crystal & space group & functional & hole mass [m_e] \\
\hline
Li$_2$ZnSiTe$_2$Se$_2$ & C2 & ML-r2SCAN & 0.7 \\
GdH$_2$F & R$\bar{3}$m & ML-r²SCAN+rVV10 & 0.4 \\